Learned estimates of DFT results for materials that may not exist

According to ML-r²SCAN, Y2CoF8 in P21/c has a high-frequency dielectric constant of 2.49.

According to ML-r2SCAN and r2SCAN+rVV10, Al4As3Cu2Te5Y in Pm has a high-frequency dielectric constant of 8.9.

According to ML-r²SCAN, C12H10N4O6 in C2/c has a high-frequency dielectric constant of 3.17.

At the ML-HSE level, F32Li9Na3U4 in I4/mmm shows a high-frequency dielectric constant of 2.24.

According to ML-r²SCAN, AlCNSn in P6_3mc has a r2SCAN-calculated ε_inf of 6.72.

At the ML-HSE level, calcium sulfite in I-42d shows a high-frequency dielectric constant of 2.77.

According to ML-HSE, double perovskite O6SbSr2Tm has a high-frequency dielectric constant of 3.59.

At the ML-r²SCAN level, LiSr2(CN2)Br3 in Fd-3m shows a high-frequency dielectric constant of 3.23.